# Learned estimates of DFT results for materials that may not exist

Compound, Symmetry, Functional, Plasma frequency [eV]
BaPtAs, Pmc21, ML-DFT-r2SCAN, 1.79